{"compound": "SrGa2O4", "space_group": "Pmmn", "method": "ML-r2SCAN", "estimated band gap [eV]": 3.83}
{"compound": "In₃Co₄", "space_group": "P3̄, No. 147", "method": "ML-r2SCAN", "estimated band gap [eV]": 0.00}
{"compound": "Sn7GeMo8O32", "space_group": "P1", "method": "ML-r²SCANh", "estimated band gap [eV]": 2.17}
{"compound": "NaBa₄Ge₃O₁₀Cl", "space_group": "P6₃, No. 173", "method": "ML-r²SCAN+rVV10", "estimated band gap [eV]": 4.60}
{"compound": "CaYPtGe₃", "space_group": "Imm2, No. 44", "method": "ML-r2SCAN", "estimated band gap [eV]": 0.00}
{"compound": "TaNi₈Ge₃", "space_group": "P3m1, No. 156", "method": "ML-r2SCAN", "estimated band gap [eV]": 0.00}
{"compound": "TaCo₂Pd", "space_group": "P4/mmm, No. 123", "method": "ML-r2SCAN", "estimated band gap [eV]": 0.00}
{"compound": "KSrYWO6", "space_group": "F-43m", "method": "ML-r2SCAN", "estimated band gap [eV]": 2.99}
{"compound": "Na₄La₃", "space_group": "Pmmm, No. 47", "method": "ML-vdW-DF3-opt2", "estimated band gap [eV]": 0.00}
{"compound": "Sr₄Rh₂CuZn", "space_group": "P6̄m2, No. 187", "method": "ML-r2SCAN", "estimated band gap [eV]": 0.00}
{"compound": "MnNbTe₄", "space_group": "P2/m, No. 10", "method": "ML-r²SCAN+rVV10", "estimated band gap [eV]": 0.00}
{"compound": "Ni₃Zn₂Sn", "space_group": "P3̄m1, No. 164", "method": "ML-r2SCAN", "estimated band gap [eV]": 0.00}